Estimates for ideal, clean interfaces

Within estimated r2SCAN+rVV10, orthorhombic PdSi(101) with a tetragonal YSi2(001) overlayer is found to have an ideal work of separation of 2.1 J/m^2.
cubic AlAs(110) with an orthorhombic CaZrO3(100) overlayer was studied in estimated r2SCAN+rVV10, where its ideal work of separation equals 2 J/m^2.
Within estimated r2SCAN+rVV10, hexagonal HfB2(0001) with a B2 TmTl(111) overlayer is found to have an ideal work of separation of 3.7 J/m^2.
Within estimated r2SCAN+rVV10, orthorhombic AlInN2(100) [wurtzite (11-20)] with a hexagonal NbSe2(0001) overlayer (remark: this method failed a lab check: work of separation) is found to have an ideal work of separation of 0.7 J/m^2.
cubic ZnTe(110) with a TiSi2(021) (Cmcm) overlayer was studied in estimated r2SCAN+rVV10 (remark: this method failed a lab check: work of separation), where its ideal work of separation equals 0.7 J/m^2.
Fd-3m LaRh2(110) on Pnma YF3(010) was studied in estimated r2SCAN+rVV10 (remark: this method failed a lab check: work of separation), where its ideal work of separation equals 0.7 J/m^2.
Within estimated r2SCAN+rVV10, body-centered cubic Nb(110) with an orthorhombic NiSi(001) overlayer is found to have an ideal work of separation of 4 J/m^2.
Im-3m Nb(110) on Pm-3n Mo3Si(111) was studied in estimated r2SCAN+rVV10, where its ideal work of separation equals 4.5 J/m^2.
Within estimated r2SCAN+rVV10, tetragonal W2B(101) with a cubic HfW2(110) overlayer is found to have an ideal work of separation of 7 J/m^2.
R-3m PtCoO2(01-12) on C2/m TaAs2(20-1) was studied in estimated r2SCAN+rVV10, where its ideal work of separation equals 1.7 J/m^2.
Pm-3m LaMg(110) on Pnnm FeSe2(101) was studied in estimated r2SCAN+rVV10 (remark: this method failed a lab check: work of separation), where its ideal work of separation equals 2.3 J/m^2.
tetragonal CdGeAs2(100) with a cubic NaCl(110) overlayer was studied in estimated r2SCAN+rVV10, where its ideal work of separation equals 0.4 J/m^2.
cubic ZrIr3(111) with a hexagonal MoC(11-20) overlayer was studied in estimated r2SCAN+rVV10, where its ideal work of separation equals 5.3 J/m^2.
Within estimated r2SCAN+rVV10, tetragonal Mo3B2(201) with a tetragonal FeNi(100) overlayer is found to have an ideal work of separation of 4.5 J/m^2.
loellingite FeAs2(010) with a cubic LaSe(100) overlayer was studied in estimated r2SCAN+rVV10 (remark: this method failed a lab check: work of separation), where its ideal work of separation equals 1.5 J/m^2.
zircon-type TaBO4(110) with a hexagonal BeO(10-10) overlayer was studied in estimated r2SCAN+rVV10, where its ideal work of separation equals 0.6 J/m^2.
Within estimated r2SCAN+rVV10, MgCu2-type HfMo2(110) with a face-centered cubic Pt(110) overlayer is found to have an ideal work of separation of 5.8 J/m^2.
A15 W(100) with an orthorhombic VB(111) overlayer was studied in estimated r2SCAN+rVV10, where its ideal work of separation equals 5.7 J/m^2.
Within estimated r2SCAN+rVV10, cubic Rb2O(111) with a tetragonal LaOF(101) overlayer is found to have an ideal work of separation of 0.3 J/m^2.
benitoite-type BaTiSi3O9(0001) with a cubic Li2S(111) overlayer was studied in estimated r2SCAN+rVV10, where its ideal work of separation equals 0.7 J/m^2.
MAX-phase Ti2GaN(0001) with a cubic LaRu2(111) overlayer was studied in estimated r2SCAN+rVV10, where its ideal work of separation equals 3.1 J/m^2.
Ag(001) on TiAl-ended Ti3AlC(111) (antiperovskite structure) was studied in estimated r2SCAN+rVV10 (remark: this method has passed no lab check, and failed one on pairs that react), where its ideal work of separation equals 2.8 J/m^2.
Within estimated r2SCAN+rVV10, monoclinic MgWO4(110) with a cubic InP(110) overlayer is found to have an ideal work of separation of 0.5 J/m^2.
cubic Si(110) with a B1 NdSb(100) overlayer was studied in estimated r2SCAN+rVV10 (remark: this method failed a lab check: work of separation), where its ideal work of separation equals 1.5 J/m^2.